{"formula": "Bi₂WSe₆(100) surface", "sg": "Aea2", "xc": "ML-DFT-r2SCAN", "E_vac − E_VBM [eV]": 5.60}
{"formula": "Lu₂Hf₄CN₆(010) surface", "sg": "P2₁/c", "xc": "ML-DFT-r2SCAN", "E_vac − E_VBM [eV]": 3.54}